Estimated by a model fitted to DFT

| compound | symmetry | case | theory | result |
|---|---|---|---|---|
| fluorite CeO2 | - | complex formed by H at an interstitial site and a Ba dopant on a Ce site (H_i–Ba_Ce) | ML-predicted HSE06 | binding energy of the complex (energy cost of separating the pair) for Ba_Ce′′ + H_i^{•} ⇌ (Ba_Ce–H_i)′ 0.6 eV |
| diamond cubic Si | Fd-3m | complex formed by Na at an interstitial site and Cu at an interstitial site (Na_i–Cu_i) | estimated HSE06 | binding energy of the complex (energy cost of separating the pair) for Cu_i^{×} + Na_i^{•} + e⁻ ⇌ (Cu_i–Na_i)^{×} 0.37 eV |